Estimates, from a fitted model

Cu1.82Ni0.18O | ML-estimated band gap E_g | 2.74 electronvolts
Ti0.6Zr0.4N0.94 | ML-estimated bulk modulus | 250 GPa
K8Zn14.09Cu3.91Sb28 | ML-estimated shear sound velocity | 2.01 mm/μs
ZrSn | ML-estimated C11 | 189 gigapascals
Ba3PS7 | ML-estimated band gap E_g | 3.17 electronvolts